Machine-learning estimates for known or invented materials:

amorphous Sn₂₃.₆W₄.₂Ge₄.₂O₆₈.₁ / ML-r²SCAN+rVV10 (remark: a learned potential made the glass) / formation energy: -1.8 eV/atom
amorphous La47Ga27Sn15In11 oxide / ML-r²SCAN+rVV10 (remark: a learned potential made the glass) / formation energy: -2.8 eV/atom